# Values estimated by a neural network for possibly hypothetical materials

AgF4Fr2 (P-4c2) | ML-DFT-r2SCAN | hole mass 2.2 m_e
Ge16Hf15Nb (Cm) | ML-DFT-r2SCAN | shear modulus 67 GPa
CdO7Si3 (Cc) | ML-DFT-HSE06 | static permittivity 5.5
Ca3HgSe4 (R-3m) | ML-r²SCAN+rVV10 (remark: without LO-TO splitting) | top optical phonon 245 cm⁻¹